{"formula": "YSiO2N", "sg": "#15", "xc": "ML-r2SCAN meta-GGA", "largest ωLO among the polar modes [cm-1]": 1120}
{"formula": "Bi2In4O9", "sg": "Pbam", "xc": "ML-r2SCAN meta-GGA", "largest ωLO among the polar modes [cm-1]": 714}
{"formula": "Ra2V3Cr2Se2O7F5", "sg": "R3", "xc": "ML-r²SCAN+U and HSE06", "largest ωLO among the polar modes [cm-1]": 827}
{"formula": "Mg2Si3Sb4Se14", "sg": "P21/m", "xc": "ML-r²SCAN+rVV10 and r²SCAN", "largest ωLO among the polar modes [cm-1]": 491}
{"formula": "Bi3PSe3", "sg": "Pmn21", "xc": "ML-r²SCAN and r²SCAN+rVV10", "largest ωLO among the polar modes [cm-1]": 301}
{"formula": "W2Mo4Bi2LiO16", "sg": "#170", "xc": "ML-r²SCAN+U and HSE06", "largest ωLO among the polar modes [cm-1]": 824}
{"formula": "Bi2MgTe4", "sg": "#166", "xc": "ML-r²SCAN+rVV10 and r²SCAN", "largest ωLO among the polar modes [cm-1]": 228}
{"formula": "RaZr4As6O24", "sg": "#148", "xc": "ML-r2SCAN meta-GGA", "largest ωLO among the polar modes [cm-1]": 998}
{"formula": "BaTiTa2O8", "sg": "C2/m", "xc": "ML-r2SCAN meta-GGA", "largest ωLO among the polar modes [cm-1]": 914}
{"formula": "KAlMo2O8", "sg": "P-3m1", "xc": "ML-r2SCAN meta-GGA", "largest ωLO among the polar modes [cm-1]": 1021}
{"formula": "Ag3AsS4", "sg": "#31", "xc": "ML-r2SCAN meta-GGA", "largest ωLO among the polar modes [cm-1]": 393}
{"formula": "Ga2BaB2O7", "sg": "#63", "xc": "ML-r2SCAN meta-GGA", "largest ωLO among the polar modes [cm-1]": 1449}